Estimated by a model fitted to DFT

* Im-3m Cs(111) on P63/mmc WS2(0001): ML-r2SCAN+rVV10 (remark: this method failed a lab check: work of separation) work of separation 0.55 J m-2
* Pm-3m Sc3InN (110) on P4/nmm HfSiS (001): ML-r2SCAN+rVV10 work of separation 1.37 J m-2
* Pm-3m HoMg (100) on P-3m1 calcium iodide (0001): ML-r2SCAN+rVV10 (remark: this method failed a lab check: work of separation) work of separation 0.43 J m-2
* Pm-3m HfRu(110) on I4/mmm TaNi2(112): ML-r2SCAN+rVV10 work of separation 4.42 J m-2
* Fm-3m niobium nitride (100) on P63/mmc cobalt (0001): ML-r2SCAN+rVV10 work of separation 2.88 J m-2
* aluminum (001)/CuAl2-structured dinickel boride (112): ML-r2SCAN+rVV10 (remark: this method has passed no lab check, and failed one on pairs that react) work of separation 3.84 J m-2
* Fm-3m yttrium monoselenide (100) on R-3m B13C2 (0001): ML-r2SCAN+rVV10 work of separation 2.22 J m-2
* Fm-3m titanium nitride (100) on Pm-3m LuMg (100): ML-r2SCAN+rVV10 work of separation 1.95 J m-2